## LuFeCoSi₂ (space group I4̄m2)
ML-r2SCAN meta-GGA results
elastic stiffness C13: 91 GPa

## Zr₃TaNb₄NiBi₆P (space group P3)
ML-r2SCAN meta-GGA results
intensity reflection coefficient at 550 nm: 50.9 %